Compound  Theory  n-SBH [eV]
Pt3Sn(111) on LiYF4(112) (scheelite structure)  ML-r²SCAN+rVV10 with HSE06 band edges  4.71